According to ML-r2SCAN+rVV10 shifted to the HSE06 gap, KNaTiS3 [C2/c] has an α_direct at λ = 589 nm of 0 per μm. According to ML-r2SCAN, Ag2In3As4 [P-1] has a lowest plasmon frequency of 14 eV. According to ML-HSE06, on the structure from r2SCAN+U, of the electrons alone, at long wavelengths, CuSnPo2WO7 [P21/m] has a birefringence magnitude of 0.42. At the ML-r2SCAN+rVV10 level, cubic TbHg(100) on an orthorhombic Ag3Sn(100) substrate shows a contact potential Vc of -1.2 eV.